Rough figures, taken from calculations and perturbed at random

Task: estimate the approximate HSE06 result for a complex of substitutional O on the N sublattice and a Si atom occupying a Ga site in wurtzite GaN.
Answer: binding energy (positive if they attract) (Fermi level at the conduction band's bottom) -0.62 eV

Task: estimate the approximate HSE06 result for a complex of a C_O substitution and Mg on the Al site in corundum (Al2O3).
Answer: binding energy of the +2 complex 1.56 eV

Task: estimate the approximate HSE06 result for one S atom in place of a host O atom and the Zr_Si substitutional defect on neighbouring sites in α-quartz SiO2.
Answer: transition level above valence band (+1/0) 2.05 eV

Q: What does approximate HSE06 give for the 1NN complex of a single Li atom replacing Al with a single Zn atom replacing Al in wurtzite AlN?
A: The position of the -1/-2 level above the VBM is 1.61 eV.

Q: What does approximate r2SCAN give for Al migration by the interstitial mechanism in HfSiO4 (I41/amd) (zircon-type, charge +3)?
A: The activation energy for migration (along [0 0 1]) is 0.94 eV.

Q: What does approximate HSE06 give for Sc occupying one Hf site directly beside an interstitial F atom in monoclinic HfO2 (remark: Sc_Hf–F_i(0) can rearrange into a lower defect; the host may rearrange around Sc_Hf–F_i(0); the host may rearrange around Sc_Hf–F_i(-1); Sc_Hf–F_i can rearrange into a lower defect)?
A: The charge transition level (0/-1) below the conduction band minimum is 4.43 eV.

Q: What does approximate HSE06 give for the Cl_Te-V_Te complex in zinc-blende CdTe?
A: The binding energy of the +3 complex is -0.46 eV.

Task: estimate the approximate HSE06 result for the Ti_Si substitutional defect adjacent to the F-on-C substitution in 4H-SiC.
Answer: binding energy, neutral complex from neutral partners 1.68 eV